Estimates for ideal, clean interfaces

Ni(111) on V-ended SrVO3(001) (cubic perovskite structure) by surrogate r2SCAN+rVV10 (remark: this method has passed no lab check, and failed one on pairs that react) → ideal work of separation (W_sep) 1.8 J/m2
hexagonal SrCuAs (0001) grown on tetragonal Ba2PbO4 (112) by surrogate r2SCAN+rVV10 → separation work 1.9 J/m2
hexagonal Mg (10-10) grown on tetragonal SrCu2O2 (100) by surrogate r2SCAN+rVV10 (remark: this method failed a lab check: work of separation) → separation work 1.2 J/m2
P-62m TaN(11-20) on Pm-3m Ti3InN(100) by surrogate r2SCAN+rVV10 → separation work 4.6 J/m2
In (101)/SiC (10−10) (4H structure) interface by surrogate r2SCAN+rVV10 (remark: this method failed its lab check) → ideal work of separation (W_sep) 2.1 J/m2
rhombohedral Ti2O3 (01-12) grown on orthorhombic ZrSi (001) by surrogate r2SCAN+rVV10 → separation work 2.2 J/m2
body-centered cubic Na (110) grown on trirutile ZnSb2O6 (100) by surrogate r2SCAN+rVV10 (remark: this method failed a lab check: work of separation) → separation work 2.1 J/m2
P63/mmc MnSb(10-10) on I-42m V3S(110) by surrogate r2SCAN+rVV10 → separation work 2.1 J/m2
I41/amd YSi2(001) on P-3m1 SrZn2P2(10-11) by surrogate r2SCAN+rVV10 (remark: this method failed a lab check: work of separation) → separation work 0.9 J/m2
tetragonal Mo2B (211) grown on monoclinic GaTe (20-1) by surrogate r2SCAN+rVV10 (remark: this method failed a lab check: work of separation) → separation work 1.2 J/m2
Au (111)/In2O3 (0001) (corundum structure) interface by surrogate r2SCAN+rVV10 (remark: this method failed a lab check: a work of adhesion's change between two substrates) → ideal work of separation (W_sep) 1.2 J/m2
trigonal Sc2C (01-11) grown on hexagonal Sm (0001) by surrogate r2SCAN+rVV10 → separation work 2.1 J/m2
hexagonal GaS (0001) grown on tetragonal MgF2 (110) by surrogate r2SCAN+rVV10 → separation work 0.2 J/m2
Nb (110)/VC (001) (rock salt type) interface by surrogate r2SCAN+rVV10 (remark: this method has passed no lab check, and failed one on pairs that react) → ideal work of separation (W_sep) 4.2 J/m2
A15 Nb3Au (100) grown on orthorhombic YGe (001) by surrogate r2SCAN+rVV10 → separation work 3 J/m2
orthorhombic PtGe2 (101) grown on hexagonal BaAgP (10-10) by surrogate r2SCAN+rVV10 (remark: this method failed a lab check: work of separation) → separation work 1.1 J/m2
monoclinic Pt6Si5 (001) grown on cubic Cs2PtCl6 (111) by surrogate r2SCAN+rVV10 (remark: this method failed a lab check: work of separation) → separation work 0.7 J/m2
cubic ZrIr3 (100) grown on tetragonal ZnSnP2 (110) by surrogate r2SCAN+rVV10 (remark: this method failed a lab check: work of separation) → separation work 3.8 J/m2
Fm-3m SrF2(110) on I4/mmm K2MgH4(001) by surrogate r2SCAN+rVV10 → separation work 0.6 J/m2
hexagonal NbSe2 (0001) grown on D03-ordered Fe3Al (110) by surrogate r2SCAN+rVV10 → separation work 1.8 J/m2
FeB-type TiB (001) grown on cubic ErSb (100) by surrogate r2SCAN+rVV10 → separation work 2.4 J/m2
rhombohedral Sb (0001) grown on B2 PrCd (110) by surrogate r2SCAN+rVV10 → separation work 1.2 J/m2
Re (0001)/SrMoO4 (001) (scheelite type) interface by surrogate r2SCAN+rVV10 (remark: this method failed a lab check: a work of adhesion's change between two substrates) → ideal work of separation (W_sep) 0.9 J/m2
hexagonal MoP (10-10) grown on hexagonal CdSe (10-10) by surrogate r2SCAN+rVV10 (remark: this method failed a lab check: work of separation) → separation work 0.7 J/m2